Estimates, from a fitted model

Columns: ML-estimated volume per atom [Å³]; ML-estimated coefficient of thermal conductivity [W/(m K)]; ML-estimated polycrystalline bulk modulus [GPa]; ML-estimated shear modulus G [GPa]
F7Fe2K: 13.9 2.95 48.4 28
H6N2O4Si6Sn: 14.0 3.28 24.9 18
AsClKMoO5: 17.5 1.79 24.5 14
Ba8Nb2Se17Zn4: 29 0.61 37.1 20
AgCl6InNa2: 25 0.58 22.8 7.8
hexagonal V3Y5 (P6_3/mcm): 25 2.57 59 23
Ga1.6Cu0.63S2.37: 19.8 3.73 75 33
F6OZn4: 11.4 3.26 106 38
PbS4SiZn: 22 0.95 39.7 21
FeH5CsOF4: 12.3 1.11 23.3 11
Cs2FO3Sb: 21 0.98 32.7 15
As4Bi11Co16Ga4: 17.5 6.6 96 41
Ba3Na3O25Sc3Si8: 13.2 1.92 89 48
Nd7O17Ta2Tl: 14.5 1.01 138 68
Ge6K4Li2O15: 14.6 1.87 51 27
S4Se4Sm4Ti: 23 0.80 70 34